Estimates for ideal, clean interfaces

Within estimated r2SCAN+rVV10, P63/mmc Zn(0001) on Pnma Sb2Se3(100) (remark: this method failed a lab check: work of separation) is found to have a work of interfacial separation of 0.36 J/m^2.
tetragonal TaMoN(001)/cubic GdSb(100) was studied in estimated r2SCAN+rVV10, where its work of interfacial separation equals 1.91 J/m^2.
cubic LuPd(110)/rhombohedral NiCl2(0001) was studied in estimated r2SCAN+rVV10 (remark: this method failed a lab check: work of separation), where its work of interfacial separation equals 0.45 J/m^2.
cubic Ir3Ge7(110)/cubic RuAl(110) was studied in estimated r2SCAN+rVV10, where its work of interfacial separation equals 3.71 J/m^2.
Within estimated r2SCAN+rVV10, orthorhombic CaAg(111)/orthorhombic InS(100) (remark: this method failed a lab check: work of separation) is found to have a work of interfacial separation of 1.54 J/m^2.
Within estimated r2SCAN+rVV10, orthorhombic Cu3Ge(001)/cubic ZrW2(100) is found to have a work of interfacial separation of 3.76 J/m^2.
Within estimated r2SCAN+rVV10, P-62m TaN(10-11) on Fm-3m Cu(100) is found to have a work of interfacial separation of 2.77 J/m^2.
R-3c Zr3O(10-11) on Pbca ZnSb(100) was studied in estimated r2SCAN+rVV10 (remark: this method failed a lab check: work of separation), where its work of interfacial separation equals 2.51 J/m^2.
I4/mcm Ta2Ni(110) on F-43m GaSb(111)A was studied in estimated r2SCAN+rVV10 (remark: this method failed a lab check: work of separation), where its work of interfacial separation equals 3.18 J/m^2.
Within estimated r2SCAN+rVV10, cubic RuAl(111)/cubic Cu(110) is found to have a work of interfacial separation of 4.41 J/m^2.
Au(001) in contact with ZnTiO3(10−14) was studied in estimated r2SCAN+rVV10 (remark: this method failed a lab check: a work of adhesion's change between two substrates), where its work of separation (WoS) equals 0.78 J/m^2.
F-43m HoNiSb(110) on P42/nmc ZrO2(100) was studied in estimated r2SCAN+rVV10, where its work of interfacial separation equals 1.45 J/m^2.
Within estimated r2SCAN+rVV10, monoclinic Pt3Si(11-1)/cubic SrPd2(111) is found to have a work of interfacial separation of 2.83 J/m^2.
F-43m BN(110) on P3121 GeO2(10-11) was studied in estimated r2SCAN+rVV10, where its work of interfacial separation equals 1.58 J/m^2.
Li(110) in contact with ReB2(11−20) was studied in estimated r2SCAN+rVV10 (remark: this method has passed no lab check, and failed one on pairs that react), where its work of separation (WoS) equals 2.98 J/m^2.
tetragonal ZrO2(101)/hexagonal AlN(0001)A was studied in estimated r2SCAN+rVV10, where its work of interfacial separation equals 2.86 J/m^2.
Within estimated r2SCAN+rVV10, orthorhombic Bi2GeO5(110)/TiO2(112) [I41/amd] is found to have a work of interfacial separation of 0.36 J/m^2.
cubic NbN(100)/cubic ThN(111) was studied in estimated r2SCAN+rVV10, where its work of interfacial separation equals 2.71 J/m^2.
Within estimated r2SCAN+rVV10, R32 Ni3S2(01-12) on Pm-3m ScPt(110) is found to have a work of interfacial separation of 2.81 J/m^2.
Within estimated r2SCAN+rVV10, Tl(0001) in contact with HfGeO4(001) (remark: this method failed a lab check: a work of adhesion's change between two substrates) is found to have a work of separation (WoS) of 0.5 J/m^2.
Within estimated r2SCAN+rVV10, orthorhombic FeSi2(010)/rhombohedral InBO3(10-14) is found to have a work of interfacial separation of 1.15 J/m^2.
Within estimated r2SCAN+rVV10, Y(0001) on SiO2(111) (α-cristobalite structure) (remark: this method failed a lab check: a work of adhesion's change between two substrates) is found to have a work of separation (WoS) of 2.09 J/m^2.
tetragonal Nb3Si2(110)/orthorhombic ZrGe(001) was studied in estimated r2SCAN+rVV10, where its work of interfacial separation equals 3.18 J/m^2.
Pm-3m ScAl3(111) on Cmcm NiB(010) was studied in estimated r2SCAN+rVV10, where its work of interfacial separation equals 2.99 J/m^2.